Surrogate-model predictions

{"formula": "orthorhombic SrZnO₂(100) on a rhombohedral YOF(0001) substrate", "xc": "ML-estimated r²SCAN+rVV10", "separation work [J/m²]": 0.44}
{"formula": "hexagonal NbN(101̄0) on a monoclinic NbAs₂(201̄) substrate", "xc": "ML-estimated r²SCAN+rVV10", "separation work [J/m²]": 1.01}
{"formula": "film of Cr(110) on CeO₂(110)", "xc": "ML-estimated r²SCAN+rVV10", "remark": "this method failed a lab check: a work of adhesion's change between two substrates", "ideal work of separation (W_sep) [J/m²]": 2.74}
{"formula": "bcc W(110) on a rhombohedral LaCuO₃(112̄0) substrate", "xc": "ML-estimated r²SCAN+rVV10", "separation work [J/m²]": 4.6}
{"formula": "fcc Ac(111) on a rock-salt LiF(100) substrate", "xc": "ML-estimated r²SCAN+rVV10", "remark": "this method failed a lab check: work of separation", "separation work [J/m²]": 0.34}
{"formula": "Ir(001) on MoN(10−10) (δ-MoN structure)", "xc": "ML-estimated r²SCAN+rVV10", "remark": "this method has passed no lab check, and failed one on pairs that react", "ideal work of separation (W_sep) [J/m²]": 3.82}
{"formula": "cubic Fe(100) on an orthorhombic Ta₅B₆(010) substrate", "xc": "ML-estimated r²SCAN+rVV10", "separation work [J/m²]": 5.34}
{"formula": "P6422 TaSi2(10-10) on Fm-3m Ir(110)", "xc": "ML-estimated r²SCAN+rVV10", "separation work [J/m²]": 5.73}
{"formula": "P-6m2 MoC(10-10) on Pm-3m NbIr3(100)", "xc": "ML-estimated r²SCAN+rVV10", "separation work [J/m²]": 5.75}
{"formula": "hexagonal Zn(101̄0) on a rutile IrO₂(101) substrate", "xc": "ML-estimated r²SCAN+rVV10", "separation work [J/m²]": 2.19}
{"formula": "rhombohedral B₁₃C₂(0001) on a rock-salt PaAs(100) substrate", "xc": "ML-estimated r²SCAN+rVV10", "separation work [J/m²]": 2.41}
{"formula": "rhombohedral PdCoO₂(0001) on an orthorhombic NiSi(111) substrate", "xc": "ML-estimated r²SCAN+rVV10", "separation work [J/m²]": 5.28}